Values estimated by a neural network for materials that may not exist

We ran ML-r²SCAN+rVV10 on amorphous Al85Si15 oxynitride with 19% N (remark: a learned potential made the glass) and found that its elastic modulus is 167 GPa.
When amorphous calcium-germanium-selenium (39 at.% Ca, 20 at.% Ge and 41 at.% Se) is calculated with ML-r²SCAN+rVV10 (remark: a learned potential made the glass), the elastic modulus is 39.4 GPa.
When amorphous aluminum-silicon (84 at.% Al and 16 at.% Si, 2.487 g/cc) is calculated with ML-r²SCAN+rVV10 (remark: a learned potential made the glass), the elastic modulus is 109 GPa.
When amorphous Si22.5La4.4Ti3.7Te3.4O65.9 is calculated with ML-r²SCAN+rVV10 (remark: a learned potential made the glass), the elastic modulus is 63 GPa.